# ML estimates for possibly hypothetical materials (not simulated directly)

Calculations on a (111)-oriented surface of orthorhombic Cs2WO4 (cesium tungsten oxide) (Fddd) with ML-r²SCAN+rVV10 yield an E_surf of 0.3 J/m^2. With ML-r2SCAN, we obtain for tetragonal ordered MgGa1.875Al0.125SnAs4 (110) (I-4) an E_surf of 0.7 J/m^2. With ML-r2SCAN, we obtain for a (100)-oriented surface of monoclinic Re7Sn16RuO48 (rhenium tin ruthenium oxide) (P21) an E_surf of 0.9 J/m^2. With ML-r2SCAN, we obtain for the (231) surface of Fr2LiAlP2 (Ibam) an E_surf of 0.3 J/m^2.